According to ML-DFT-r2SCAN, AuPd6Mg (P4/mmm) has a permittivity at 633 nm (ε2) of 15.9.

At the ML-DFT-r2SCAN level, MnHSeO3 (P212121) (at 300 K) shows an isochoric heat capacity of 2.17 MJ/(m³ K).